Q: What does ML-r²SCAN give for SrOsRhGa2 (space group I-4m2)?
A: The plasmonic quality factor −ε_1/ε_2 at 633 nm is 0.12.

Q: What does ML-r²SCAN give for RhV4Hf3N8 (space group C2/m)?
A: The plasmonic quality factor −ε_1/ε_2 at 633 nm is 0.15.

Task: estimate the ML-r²SCAN+rVV10 result for Sn3SbAs (space group C2/c).
Answer: plasmonic quality factor −ε_1/ε_2 at 633 nm 0.51

Q: What does ML-r²SCAN give for Pt2PdW4 (space group R-3m)?
A: The plasmonic quality factor −ε_1/ε_2 at 633 nm is 0.20.

Q: What does ML-r²SCAN give for Ba2TiTc3GeAu (space group Pmmm)?
A: The plasmonic quality factor −ε_1/ε_2 at 633 nm is 0.02.

Q: What does ML-r²SCAN give for SeCu2Ga (space group P63/mmc)?
A: The plasmonic quality factor −ε_1/ε_2 at 633 nm is 0.08.

Q: What does ML-r²SCAN give for Pd15ZnBi4 (space group P4/mmm)?
A: The plasmonic quality factor −ε_1/ε_2 at 633 nm is 0.14.

Task: estimate the ML-r²SCAN result for CuZn4Al5 (space group P4/mmm).
Answer: plasmonic quality factor −ε_1/ε_2 at 633 nm 1.38

Q: What does ML-r²SCAN give for Sc3Mg2Ga7 (space group R-3m)?
A: The plasmonic quality factor −ε_1/ε_2 at 633 nm is 0.08.

Q: What does ML-r²SCAN give for CuCr2WO8 (space group Cmmm)?
A: The plasmonic quality factor −ε_1/ε_2 at 633 nm is 0.00.

Q: What does ML-r²SCAN give for La5Sn3 (space group I4/mcm)?
A: The plasmonic quality factor −ε_1/ε_2 at 633 nm is 0.03.

Task: estimate the ML-r²SCAN result for Sn5Mg2Ni2Au (space group P4/mbm).
Answer: plasmonic quality factor −ε_1/ε_2 at 633 nm 0.44

Q: What does ML-r²SCAN+rVV10 give for BaSrAuAl (space group R3m)?
A: The plasmonic quality factor −ε_1/ε_2 at 633 nm is 1.11.

Q: What does ML-r²SCAN give for GaSn4Ge4 (space group Pmm2)?
A: The plasmonic quality factor −ε_1/ε_2 at 633 nm is 0.02.

Task: estimate the ML-r²SCAN result for Ag4Au4Sn (space group I4/mmm).
Answer: plasmonic quality factor −ε_1/ε_2 at 633 nm 1.87

Task: estimate the ML-r²SCAN result for Sc2Mg3Pt4 (space group C2/m).
Answer: plasmonic quality factor −ε_1/ε_2 at 633 nm 0.58